Neither calculated nor measured, every value below is a machine-learned model's estimate of what the named method would find. Some random noise has been added.

The table lists the ML-estimated HSE06 E_bind (positive means attraction) for neutral defects for the barium-gold pair (Ba_Zr–Au_i) in monoclinic ZrO2 (No. 14) as 2.0 eV.
In the case of Ca_B-Zr_B in BN (F-43m), the binding energy (positive if they attract) (between neutral defects) from ML-estimated HSE06 is 3.94 eV.
For a defect pair of interstitial chromium and interstitial sodium in c-boron nitride, the ML-estimated HSE06 binding energy (positive if they attract) (between neutral defects) is 3.0 eV.
Based on ML-estimated HSE06, the binding energy (positive if they attract) (between neutral defects) for the (Bᵢ + H_O) complex in C-type Sc₂O₃ is estimated at 1.2 eV.
In this work, the E_bind (neutral defects, energy cost of separating the pair) for the (Cl_O + Fe_Cu) complex in cuprite Cu2O at the ML-estimated HSE06 level is about 0.3 eV.
We consider Sc on Si's site next to interstitial Ti in 4H-SiC (P63mc), for which the ML-estimated HSE06 binding energy (isolated defects minus complex) for neutral pair from neutral constituents is 2.9 eV.
Turning to a complex of the Cu self-interstitial and vanadium substituting for Cu in cuprite red copper oxide, the ML-estimated HSE06 binding energy (neutral pair from neutral constituents, > 0 is attractive) amounts to 1.18 eV.
The short answer is that the ML-estimated HSE06 E_b for neutral pair from neutral constituents (positive = bound) for Zn on B's site next to interstitial Ag in h-BN (P63/mmc) is 5.2 eV.
In this work, the pair binding energy (neutral pair from neutral constituents, energy cost of separating the pair) for a pair made of Nb at an interstitial site and Fe at an interstitial site in aluminum nitride at the ML-estimated HSE06 level is 1.5 eV.
The ML-estimated HSE06 result for the E_bind (neutral defects, positive = bound) of the complex formed by O-site P and Sn-site Be in tetragonal SnO is about 0.5 eV.
